Keep in mind that the ML-estimated melting temperature T_m of BaBrCl is 1120 kelvin.
In the case of Br$_4$MoO, the room-temperature ML-estimated melting temperature is 410 K.